Estimates, from a fitted model

For each compound: ML-estimated thermal conductivity [W/(cm K)]; ML-estimated incompressibility [GPa]
V0.57Mo0.43O2: 0.052 200
CdSiSb2: 0.0468 56
Na2GeS3: 0.0161 26.8
Ti4Ag2O9: 0.0226 144
Sr3Si2O7: 0.0241 91
SrLa4Al2W2O16: 0.0166 129
Cd0.63Be0.37Se: 0.0230 64
Ga0.3Sb1.7Te0.003: 0.059 40.8
RbSbTeO6: 0.0411 97
Pb0.7Sn0.3S: 0.0069 44.2
CoAsBi: 0.0388 113
ordered BeSn0.5Ge0.5As2: 0.136 74
K3ScMnSe4: 0.0127 26.1
K4Mg3W2Br6Cl12: 0.0099 17.0
ZrRh2Al0.2Ga0.8: 0.182 196
As1.2P0.8O3: 0.0262 17.8
ErCoAs: 0.0280 116
LaSrSeTe: 0.123 53
Ba0.4Ca0.6F2: 0.0319 67
Si7Pb: 0.111 86
chalcopyrite magnesium germanium arsenide: 0.083 63
Rb0.98Cs0.02Cl: 0.0237 16.5
LaZr3F15: 0.0216 57
Li2ZrSeO6: 0.0356 119